- TiMgCs2S4 in Fddd, point defect S(i), growth conditions most conducive to defect formation: ML-r2SCAN+rVV10 with HSE06 band edges (remark: further charges may be stable) formation energy ΔEf with the Fermi level at the center of the bandgap 0.72 eV